Machine-learning estimates, not calculations

## hexagonal MgTe(10-10)/scheelite CaWO4(001) interface
ML-r2SCAN+rVV10 results
work of separation: 0.4 J/m²

## Na(110) on a MoSi2(110) (molybdenum disilicide structure) substrate
ML-r2SCAN+rVV10 results
remark: this method has passed no lab check, and failed one on pairs that react
work of separation: 1.2 J/m²

## R-3m Y2C(0001) on I4/mmm K2UO4(001)
ML-r2SCAN+rVV10 results
remark: this method failed a lab check: work of separation
work of separation: 1.3 J/m²

## Os(0001) on a PtCoO2(11−20) (delafossite structure) substrate
ML-r2SCAN+rVV10 results
remark: this method has passed no lab check, and failed one on pairs that react
work of separation: 3 J/m²

## hexagonal Ru(10-11)/orthorhombic Ru5Si3(010) interface
ML-r2SCAN+rVV10 results
work of separation: 4.9 J/m²

## tetragonal AgAuF4(110)/tetragonal CuAlSe2(110) interface
ML-r2SCAN+rVV10 results
work of separation: 1.3 J/m²

## Bi(0001) on a Na2O(110) (antifluorite structure) substrate
ML-r2SCAN+rVV10 results
remark: this method failed a lab check: a work of adhesion's change between two substrates
work of separation: 0.5 J/m²

## olivine-type BeAl2O4(101)/orthorhombic perovskite NaMgF3(010) interface
ML-r2SCAN+rVV10 results
work of separation: 1.9 J/m²

## orthorhombic InS(010)/monoclinic HgCdO2(11-1) interface
ML-r2SCAN+rVV10 results
work of separation: 0.8 J/m²

## P42/mnm CrO2(101) on P-31m Ta2N(0001)
ML-r2SCAN+rVV10 results
work of separation: 4.4 J/m²

## hcp Lu(0001)/6H SiC(0001)A interface
ML-r2SCAN+rVV10 results
remark: this method failed a lab check: work of separation
work of separation: 4.7 J/m²

## tetragonal WSi2(101)/cubic BaMoO3(100) interface
ML-r2SCAN+rVV10 results
work of separation: 2.2 J/m²

## D03 LaMg3(111)/orthorhombic Cu3Sn(100) interface
ML-r2SCAN+rVV10 results
work of separation: 2.1 J/m²

## hexagonal NbSe2(0001)/hexagonal NiAs(10-10) interface
ML-r2SCAN+rVV10 results
work of separation: 0.5 J/m²

## α-Ga(001)/413 MAX phase AlTi4N3(0001) interface
ML-r2SCAN+rVV10 results
work of separation: 3.8 J/m²

## body-centered tetragonal In(101)/cubic Mg2Ge(111) interface
ML-r2SCAN+rVV10 results
remark: this method failed a lab check: work of separation
work of separation: 0.9 J/m²